Neural-network predictions:

When V3C [Pm-3n] is calculated with ML-GGA-PBEsol, the shear modulus μ is 105 GPa.